hexagonal Ca₁₀Zn₅Si₃O₃ in No. 174; ML-r²SCAN; E 91 GPa